Surrogate-model predictions

{"compound": "β-Si3N4", "space_group": "P63/m", "system": "Nb_Si substitutional defect with the Sn_Si substitutional defect as its nearest neighbour", "method": "surrogate HSE06", "reaction energy gain for Nb_Si(0) + Sn_Si(-2) → Nb_Si–Sn_Si(-2) [eV]": 0.82}
{"compound": "HfO2", "system": "interstitial Te with charge 0, polar orthorhombic", "method": "estimated r2SCAN", "energy barrier for diffusion (excluding formation) [eV]": 1.06}
{"compound": "bixbyite In2O3", "system": "single W atom replacing In directly beside substitutional S on the O site", "method": "estimated HSE06", "pair binding energy at total charge +3 [eV]": -0.03}
{"compound": "diamond", "system": "Sc substituting for C and a single P atom replacing C side by side", "method": "ML-HSE06", "binding energy (Fermi level at the conduction band's bottom) [eV]": -0.54}